| formula | theory | remark | n-SBH [eV] |
|---|---|---|---|
| ML WSi2N4 contacted by RuO2 (110) | ML-r2SCAN+rVV10 with HSE06 band edges | this method failed a lab check | 2.06 |
| ML MoSe2 contacted by Pd (100) | ML-r2SCAN+rVV10 with HSE06 band edges | this method failed a lab check | 0.99 |
| monolayer h-BN on TiC(100) | ML-r2SCAN+rVV10 with HSE06 band edges | this method failed a lab check | 3.08 |
| monolayer ZrNCl on Sb(01-12) | ML-r2SCAN+rVV10 with HSE06 band edges | this method failed a lab check | 0.19 |
| monolayer SnSe2 on NiAl(110) | ML-r2SCAN+rVV10 with HSE06 band edges | this method failed a lab check | 0.36 |
| ML α-In2Se3 (tetrahedral In down) contacted by Ni (100) | ML-r2SCAN+rVV10 with HSE06 band edges | this method failed a lab check | 0.23 |
| ML GaTe contacted by RhTe2 | ML-r2SCAN+rVV10 with HSE06 band edges | this method failed a lab check | 1.07 |
| monolayer MoTe2 on Rh(111) | ML-r2SCAN+rVV10 with HSE06 band edges | this method failed a lab check | 0.81 |